# Values estimated by a neural network for known or invented materials

At the ML-r2SCAN level, a neutral O vacancy in RbAlGe3O8 (Cm) (O-rich) shows a formation energy of 4.09 eV.

At the ML-r2SCAN level, a neutral vacant ruthenium site in LiRu$_{7}$N (No. 36) (under ruthenium-rich conditions) shows a formation energy of 1.66 eV.

According to ML-r2SCAN, a neutral vacant nitrogen site in Sc$_{3}$Zr$_{2}$Nb$_{3}$N$_{8}$ (No. 67) (under nitrogen-rich conditions) has a formation energy of 2.66 eV.

At the ML-r2SCAN level, a neutral vacant carbon site in HfZr$_{2}$C$_{3}$ (No. 71) (under carbon-rich conditions) shows a formation energy of 1.03 eV.